Surrogate-model predictions for known or invented materials.

Task: estimate the ML-HSE06+D3 result for RhMnFeO4 in Imma.
Answer: predicted band-gap energy 1.76 eV

Q: What does ML-hybrid DFT (HSE06) give for ordered Li3Ti3V5Co8Si8.5Ge2.5 in Pmm2?
A: The predicted band-gap energy is 0.78 eV.

Q: What does ML-hybrid DFT (HSE06) give for MgCa5Na8Si4N12 in P2_1/c?
A: The predicted band-gap energy is 3.04 eV.

Q: What does ML-hybrid DFT (HSE06) give for Y2GeSe in P4/mmm?
A: The predicted band-gap energy is 0.00 eV.

Task: estimate the ML-hybrid DFT (HSE06) result for ScTiSe3 in C2/m.
Answer: predicted band-gap energy 0.94 eV

Task: estimate the ML-hybrid DFT (HSE06) result for YGaBi3As3 in Cm.
Answer: predicted band-gap energy 0.00 eV

Task: estimate the ML-hybrid DFT (HSE06) result for TaMgO3F in C2/m.
Answer: predicted band-gap energy 6.49 eV

Q: What does ML-hybrid DFT (HSE06) give for PbKClO4 in P2_1/m?
A: The predicted band-gap energy is 5.10 eV.